Machine-learning estimates for materials that may not exist (not first-principles results):

MgSe (magnesium selenide) in I-43d, no. 220, chlorine incorporated on the selenium sublattice (ClSe) | ML-r²SCAN with HSE06 band edges (remark: further charges may be stable) | transition level above valence band (+1/0): 3.45 eV